Learned estimates of DFT results (not calculations)

Formula & Space group & Method & ρλ along the most favorable axis [×10⁻¹⁶ Ω m²] \\
\hline
Pt3Zn3Al & P-1 & ML-DFT (r2SCAN) & 10 \\
monoclinic TlNiNpS$_3$ & P2$_1$/m & ML-r2SCAN+rVV10 & 56 \\
orthorhombic PuTe$_3$ & Cmcm & ML-r2SCAN+rVV10 & 12 \\
SrRh2Sb & R-3m & ML-DFT (r2SCAN) & 13 \\
monoclinic Pt$_2$GaSn & P2$_1$/m & ML-DFT (r2SCAN) & 9 \\
IrCu3Al6 & P-3m1 & ML-DFT (r2SCAN) & 16 \\
orthorhombic Y$_3$In$_2$Si$_3$ & Cmcm & ML-DFT (r2SCAN) & 23 \\
monoclinic MoPt$_4$Si & C2/m & ML-DFT (r2SCAN) & 10 \\
orthorhombic TmPtZn & Pnma & ML-DFT (r2SCAN) & 11 \\
orthorhombic SrRh$_2$Si$_2$ & Fddd & ML-DFT (r2SCAN) & 20 \\
tetragonal Ti$_3$Mn$_2$Pd & P4/mmm & ML-DFT (r2SCAN) & 19 \\
orthorhombic CaRhAl$_3$ & Pnma & ML-DFT (r2SCAN) & 12 \\
Nb8SiIr2PtW2 & P2 & ML-DFT (r2SCAN) & 17 \\
monoclinic Ni$_8$Pt$_2$Zn & C2/m & ML-DFT (r2SCAN) & 9 \\
Ca2Pd3AuTe4 & No. 115 & ML-DFT (r2SCAN) & 20 \\
tetragonal Sn$_2$Mg$_3$Zr & P4/mmm & ML-DFT (r2SCAN) & 14 \\